rhombohedral Ba3Mn2TiO9 in #166 was studied in ML-HSE06, where its high-frequency dielectric constant ε∞ equals 5.50.
Within ML-r²SCAN, cubic Ba2BiAsO6 in #225 is found to have a clamped-ion permittivity ε∞ computed with the r2SCAN functional of 5.35.
trigonal MgZnHgF6 in #163 was studied in ML-r²SCAN and HSE06, where its high-frequency dielectric constant ε∞ equals 2.37.
Hg2Ca2(MoO4)3 in P213 was studied in ML-HSE06, where its high-frequency dielectric constant ε∞ equals 3.28.
Within ML-r²SCAN, monoclinic CaMo2O7 in #15 is found to have a clamped-ion permittivity ε∞ computed with the r2SCAN functional of 3.03.
monoclinic Sr2LaGaS5 in #11 was studied in ML-HSE06, where its high-frequency dielectric constant ε∞ equals 5.07.
Within ML-r²SCAN and r²SCAN+rVV10, monoclinic K2SiAu6Se18 in #9 is found to have a high-frequency dielectric constant ε∞ of 7.65.
Fr2MoBr6 in Fm-3m was studied in ML-HSE06, where its high-frequency dielectric constant ε∞ equals 3.58.
trigonal AgMgInF6 in #163 was studied in ML-r²SCAN, where its high-frequency dielectric constant ε∞ equals 2.26.
monoclinic Sr2Bi2O5 in #14 was studied in ML-HSE06, on the structure from r²SCAN+rVV10, where its ε∞ (HSE06) equals 4.53.
Within ML-r²SCAN, trigonal RbMg6(BF4)F12 in #164 is found to have a high-frequency dielectric constant ε∞ of 1.86.
monoclinic HgCdSe2 in #14 was studied in ML-r²SCAN, where its clamped-ion permittivity ε∞ computed with the r2SCAN functional equals 8.3.